Cs3RbAu2Sb2 (space group Pm)
functional: ML-r2SCAN+rVV10
mh*: 2.02 m0

GeSiSb2 (space group R3m)
functional: ML-r2SCAN+rVV10, without spin-orbit coupling, averaged at 300 K, over all directions
avg. mh*: 0.266 m0